These calculated values have been blurred a little, so none is exact

| Formula | Space group | Case | Theory | Remark | Result |
|---|---|---|---|---|---|
| wurtzite AlN | P63mc | Be on Al's site next to Zr on Al's site | approximate HSE | - | E_bind (EF at the CBM, positive if bound) -0.23 eV |
| sapphire (alumina) | - | defect pair of an O interstitial and Y on the Al site | approximate HSE | - | E_bind (Y_Al[+1] + O_i[+1] ⇌ (Y_Al-O_i)[+2], positive if bound) 0.69 eV |
| ferroelectric orthorhombic hafnium oxide | - | defect pair of Y on the Hf site and Sr on the Hf site | approximate HSE | the host may rearrange around Sr_Hf–Y_Hf(+2); the host may rearrange around Sr_Hf(+2) | E_bind (Sr_Hf[+2] + Y_Hf[0] ⇌ (Sr_Hf-Y_Hf)[+2], positive if bound) 0.11 eV |
| beta-silicon carbide | - | defect pair of O on the C site and Al on the Si site | approximate HSE | - | E_bind (Al_Si[−1] + O_C[+2] ⇌ (Al_Si-O_C)[+1], positive if bound) 2.2 eV |